# Surrogate-model predictions (not calculations)

ML-r²SCAN+rVV10 gives Sn14H12CoN4O5 (C2/m, monoclinic) a separation of the two highest valence bands in the VBM spin channel of 0.09 eV.

ML-r²SCAN+rVV10 gives C34H30Bi2NiO12 (P-1, triclinic) a separation of the two highest valence bands in the VBM spin channel of 0.18 eV.

ML-r²SCAN+U predicts that BaV(PO4)2 (C2/m) has a separation of the two highest valence bands in the VBM spin channel of 0.54 eV.

ML-r²SCAN+rVV10 gives CsY6PuBeTe12 (Cmcm, orthorhombic) a separation of the two highest valence bands in the VBM spin channel of 0.01 eV.

ML-r²SCAN+rVV10 gives Tl2Pu2GeS6 (C2/m, monoclinic) a separation of the two highest valence bands in the VBM spin channel of 0.11 eV.

ML-r²SCAN predicts that Fr2CsGdF6 (Fm-3m, cubic) has a separation of the two highest valence bands in the VBM spin channel of 0.00 eV.

ML-r²SCAN+rVV10 predicts that Si3H6Cl4CuN2O (P2_1/c, monoclinic) has a separation of the two highest valence bands in the VBM spin channel of 0.00 eV.

ML-r²SCAN+U+rVV10 gives K2MoI5Cl (Fmm2, orthorhombic) a separation of the two highest valence bands in the VBM spin channel of 0.03 eV.

ML-r²SCAN+rVV10 gives P3H6Cl4CuN2O (P2_1/c, monoclinic) a separation of the two highest valence bands in the VBM spin channel of 0.00 eV.

ML-r²SCAN+U predicts that MnW2O2(PO4)2 (Fddd, orthorhombic) has a separation of the two highest valence bands in the VBM spin channel of 0.02 eV.

ML-r²SCAN+rVV10 predicts that C10H8F2Cl2CuN2 (P2_1/c, monoclinic) has a separation of the two highest valence bands in the VBM spin channel of 0.00 eV.

ML-r²SCAN+rVV10 gives N16H8O10V2 (I4_122, tetragonal) a separation of the two highest valence bands in the VBM spin channel of 0.02 eV.

ML-r²SCAN+U gives cobaltaustinite (CaCo(AsO4)(OH)) a separation of the two highest valence bands in the VBM spin channel of 0.01 eV.

ML-r²SCAN+U+rVV10 gives NaMg4V3O12 (I-42d, tetragonal) a separation of the two highest valence bands in the VBM spin channel of 0.00 eV.

ML-r²SCAN predicts that InCr5S8 (C2/m) has a separation of the two highest valence bands in the VBM spin channel of 0.12 eV.

ML-r²SCAN+U predicts that CaMo4O8 (Cm, monoclinic) has a separation of the two highest valence bands in the VBM spin channel of 0.12 eV.